# Approximate values from a learned model for known or invented materials (not first-principles results)

| Formula | Method | Remark | Result |
|---|---|---|---|
| ZnSe/Ge$_{0.625}$Si$_{0.375}$ heterojunction on a (001) Si$_{0.5}$Ge$_{0.5}$ substrate | ML-HSE06 + spin-orbit coupling | this method failed a lab check | conduction band lineup (Si$_{0.375}$Ge$_{0.625}$ measured from ZnSe) -0.1 eV |
| In$_{0.375}$Al$_{0.625}$As$_{0.4375}$Sb$_{0.5625}$/InAs heterojunction on a (001) In$_{0.875}$Al$_{0.125}$As substrate | ML-HSE06 + spin-orbit coupling | this method failed a lab check | conduction band lineup (InAs measured from In$_{0.375}$Al$_{0.625}$As$_{0.4375}$Sb$_{0.5625}$) -1.1 eV |
| Al0.1875Ga0.8125As0.375Sb0.625/AlSb on In0.8125Ga0.1875As(001) | ML-HSE06 + spin-orbit coupling | this method failed a lab check | conduction band lineup (AlSb measured from Al$_{0.1875}$Ga$_{0.8125}$As$_{0.375}$Sb$_{0.625}$) 0.4 eV |
| Ga$_{0.6875}$In$_{0.3125}$As/In$_{0.125}$Al$_{0.3125}$Ga$_{0.5625}$As heterojunction on a (001) GaAs substrate | ML-HSE06 + spin-orbit coupling | this method failed a lab check | conduction band lineup (In$_{0.125}$Al$_{0.3125}$Ga$_{0.5625}$As measured from In$_{0.3125}$Ga$_{0.6875}$As) 0.5 eV |
| GaAs0.0625Sb0.9375/AlAs0.3125Sb0.6875 on GaSb(110) | ML-HSE06 + spin-orbit coupling | this method failed a lab check | conduction band lineup (AlAs$_{0.3125}$Sb$_{0.6875}$ measured from GaAs$_{0.0625}$Sb$_{0.9375}$) 0.4 eV |
| AlSb/InP$_{0.625}$As$_{0.375}$ heterojunction on a (001) GaAs$_{0.375}$Sb$_{0.625}$ substrate | ML-HSE06 + spin-orbit coupling | this method failed a lab check | conduction band lineup (InAs$_{0.375}$P$_{0.625}$ measured from AlSb) -0.8 eV |
| Si/Si$_{0.6875}$Ge$_{0.21875}$Sn$_{0.09375}$ heterojunction on a (001) Si$_{0.25}$Ge$_{0.75}$ substrate | ML-HSE06 + spin-orbit coupling | this method failed a lab check | conduction band lineup (Si$_{0.6875}$Ge$_{0.21875}$Sn$_{0.09375}$ measured from Si) 0.4 eV |
| GaSb$_{0.1875}$As$_{0.8125}$/MgS heterojunction on a (110) ZnSe substrate | ML-HSE06 + spin-orbit coupling | this method failed a lab check | conduction band lineup (MgS measured from GaAs$_{0.8125}$Sb$_{0.1875}$) 0.5 eV |
| AlSb$_{0.6875}$As$_{0.3125}$/AlSb heterojunction on a (001) AlAs$_{0.75}$Sb$_{0.25}$ substrate | ML-HSE06 + spin-orbit coupling | this method failed a lab check | conduction band lineup (AlSb measured from AlAs$_{0.3125}$Sb$_{0.6875}$) 0.0 eV |
| In0.125Ga0.875Sb/InAs on InAs(110) | ML-HSE06 + spin-orbit coupling | this method failed a lab check | conduction band lineup (InAs measured from In$_{0.125}$Ga$_{0.875}$Sb) -0.9 eV |
| Ge$_{0.03125}$Al$_{0.96875}$/Ge$_{0.53125}$Si$_{0.46875}$ heterojunction on a (001) Ge substrate | ML-HSE06 + spin-orbit coupling | this method failed a lab check | conduction band lineup (Si$_{0.46875}$Ge$_{0.53125}$ measured from Al$_{0.96875}$Ge$_{0.03125}$) 0.1 eV |
| Si0.25Ge0.75/In0.8125Al0.1875P on InP(001) | ML-HSE06 + spin-orbit coupling | this method failed a lab check | conduction band lineup (In$_{0.8125}$Al$_{0.1875}$P measured from Si$_{0.25}$Ge$_{0.75}$) 0.4 eV |